Learned estimates of DFT results for possibly hypothetical materials (not first-principles results)

[ML-DFT-r2SCAN] amorphous Si₂₂.₂Ta₈.₉Al₃.₁O₅₄.₆N₁₁.₂ (remark: a learned potential made the glass): formation energy = -2.5 eV/atom
[ML-r2SCAN+rVV10] BiAl2Se4 (P41): hole mass = 3 m_e
[ML-r2SCAN+rVV10 with HSE06 band edges] film of cubic InSb(111)B on tetragonal CuGaS₂(101), lattice match 2: valence offset (film less substrate) = 1.0 eV
[ML-DFT-r2SCAN] Cs₃SiF₇ (No. 127): mean electron mass = 0.5 electron masses
[ML-DFT-r2SCAN] amorphous magnesium silicon scandium aluminum oxide (Mg₀.₃₈Si₀.₃₃Sc₀.₁₆Al₀.₁₃O₁.₄₇₅) (remark: a learned potential made the glass): estimated gap with tail states = 4.3 eV
[ML-DFT-r2SCAN] Ir₃InCu₂ (No. 123): plasma frequency = 6.1 eV
[an ML model of a dielectric-dependent hybrid + spin-orbit coupling] β-Ga₁.₅Al₀.₅O₃/β-Al₀.₅In₀.₂₅Ga₁.₂₅O₃ on a (2̄01) β-Al₁.₅Ga₀.₅O₃ substrate (remark: this method failed a lab check): electron barrier from the first layer into the second = -0.2 eV
[an ML model of a learned potential] amorphous S-Sb-Ga-Ge (10 at.% Sb, 8 at.% Ga and 7 at.% Ge, balance S): density = 2.9 g/cm³